crystal & space group & system & functional & remark & result \\
\hline
hexagonal Ba2Ca2Ta14O39 & P63cm & - & ML-DFT-HSE06 & - & electronic permittivity 4.3 \\
amorphous Te25In6.6Ti1.7Bi1.4O65.3 & - & - & ML-DFT-r2SCAN & a learned potential made the glass & static dielectric constant 20 \\
amorphous Sb8Sn5Se87 & - & - & ML-DFT-r2SCAN & a learned potential made the glass & static dielectric constant 12 \\
CaMg2Ru & Cmcm & - & ML-DFT-r2SCAN & - & shear modulus 25 GPa \\
hexagonal LiPb3RuFeO9 & P63mc & (10-10) surface plane & ML-DFT-r2SCAN & - & ionization energy 4.9 eV \\
trigonal Y2HfRh3 & P-3m1 & - & ML-DFT-r2SCAN & - & plasma frequency 4.8 eV \\
Re2P/Si(110), with interfacial Ag & - & - & ML-r²SCAN with HSE06 band edges & this method failed a lab check & electron barrier 0.5 eV \\
monoclinic Ca3Ga2As4 & C2/c & (0 0 1) surface plane & ML-DFT-r2SCAN & - & surface energy 0.6 J/m² \\